Output of a DFT surrogate for possibly hypothetical materials (not simulated directly).

Task: estimate the ML-r2SCAN result for Cd₆GeO₈ (Fm3̄m).
Answer: E_form -1.34 eV/atom

Q: What does ML-r2SCAN give for Bi dissolved in Cu at 850 K?
A: The ΔG_seg (bulk → GB) is -1.01 eV.

Task: estimate the ML-r2SCAN+rVV10 result for La₆Tl₂Sb₄As₃Se₅ (P1).
Answer: E_form -1.45 eV/atom

Q: What does ML-r2SCAN give for Nb2Ru3Si2 (R3m)?
A: The effective mass of electrons is 0.274 mₑ.

Task: estimate the ML-r2SCAN result for Y₂Zr₂Sc₂NiRu (P4/mmm).
Answer: E_form -0.21 eV/atom

Task: estimate the ML-r2SCAN result for amorphous As67Al22La11 oxynitride with 36% N (remark: a learned potential made the glass).
Answer: formation energy -1.76 eV/atom

Task: estimate the ML-r2SCAN result for W₃SiN₆ (P3̄m1).
Answer: incompressibility 132 GPa

Q: What does ML-r2SCAN give for a neutral Rh vacancy defect (Vac_Rh) in YRhSn (Pnma) (Rh-rich growth conditions)?
A: The ΔE_f is 1.87 eV.